Surrogate-model predictions

| Compound | Functional | Remark | Work of separation [J/m²] |
|---|---|---|---|
| R-3c Al2O3(01-12) on Fm-3m Na2Se(110) | estimated r2SCAN+rVV10 | - | 0.9 |
| hexagonal MoS₂(0001) grown on rhombohedral LaCuO₂(011̄2) | estimated r2SCAN+rVV10 | - | 0.4 |
| tetragonal WSi₂(001) grown on A15 Cr₃Si(111) | estimated r2SCAN+rVV10 | - | 5 |
| Im-3m W(110) on Fdd2 Au2O3(110) | estimated r2SCAN+rVV10 | this method failed a lab check: work of separation | 5.9 |